Q: What does ML-DFT (r2SCAN) give for Hf3Ru2 in P4/mmm?
A: The intrinsic resistivity at 300 K is 13.2 μΩ-cm.

Q: What does ML-DFT-PBEsol give for Pd8Si2Sb in C2/m?
A: The intrinsic resistivity at 300 K is 14.4 μΩ-cm.

Task: estimate the ML-PBEsol with spin–orbit coupling result for V6CoP in Pnnm.
Answer: intrinsic resistivity at 300 K 127 μΩ-cm

Task: estimate the ML-DFT (r2SCAN) result for Sc10Tl4O3 in P2.
Answer: intrinsic resistivity at 300 K 110 μΩ-cm

Task: estimate the ML-DFT (r2SCAN) result for La3In35Ag21Pb in P21.
Answer: intrinsic resistivity at 300 K 42.3 μΩ-cm

Q: What does ML-DFT (r2SCAN) give for LaBeGe in P63/mmc?
A: The intrinsic resistivity at 300 K is 39.2 μΩ-cm.

Task: estimate the ML-DFT-PBEsol result for CaNpGe2Ir2 in R3m.
Answer: intrinsic resistivity at 300 K 85 μΩ-cm

Task: estimate the ML-DFT-PBEsol result for Pr2AgAu in P21/m.
Answer: intrinsic resistivity at 300 K 50 μΩ-cm

Task: estimate the ML-DFT (r2SCAN) result for Ta3IrRe3 in Cmmm.
Answer: intrinsic resistivity at 300 K 16.6 μΩ-cm

Q: What does ML-DFT (r2SCAN) give for Zr4Zn3 in P6/mmm?
A: The intrinsic resistivity at 300 K is 36.0 μΩ-cm.

Task: estimate the ML-DFT-PBEsol result for ordered HoGe0.25Si0.75 in P4/mmm.
Answer: intrinsic resistivity at 300 K 29.8 μΩ-cm

Q: What does ML-DFT-PBEsol give for Pd2Au3Zn in P4/mmm?
A: The intrinsic resistivity at 300 K is 4.59 μΩ-cm.